Formula; Method; Interface energy [J/m²]
Cu3Se2 on SiGe(110); ML-r2SCAN; 0.45
HfIr3 on Si(001), with segregated Y; ML-r2SCAN; -0.50
HfNi2Si2 on CdS(000-1); ML-r2SCAN; 0.32
WNi₄/InAlAs₂(001) contact; ML-r2SCAN; 0.80
Zr2Rh on InP(001); ML-r2SCAN; -0.91
Au/AlAs(110) contact; ML-r2SCAN; 0.55
LaIr5 on AlGaN2(000-1); ML-r2SCAN; 0.63
Ir/β-Ga₂O₃(100) contact; ML-r2SCAN; 2.99
Pt₂Ge/ZnTe(001) contact; ML-r2SCAN; 0.73
WGe2 on Ge(110); ML-r2SCAN; 1.15
ZrCr2 on AlSb(110); ML-r2SCAN; 0.39
Pd₃Pb/GaN(0001) contact; ML-r2SCAN; 1.16
PdSi/O-terminated diamond(100) contact; ML-r2SCAN; -1.92
RuO2 on GaAs(001); ML-r2SCAN; -1.53
Ti₂N/AlP(001) contact; ML-r2SCAN; 1.07
AuCu/Si(110) contact; ML-r2SCAN; 0.67
ScNiGa2 on In2AsP(110); ML-r2SCAN; 0.37
HfN/GaSb(100) contact; ML-r2SCAN; 1.10
Zr2Rh on AlGaN2(0001); ML-r2SCAN; -0.96
Ni₂Ge/AlN(0001) contact; ML-r2SCAN; 2.17
YGa₂/GaP(110) contact; ML-r2SCAN; 0.47
WN/ZnSe(001) contact; ML-r2SCAN; -0.66
MgY on GaAs(110); ML-r2SCAN; -2.01
TiSb/c-BN(001) contact; ML-r2SCAN; 3.08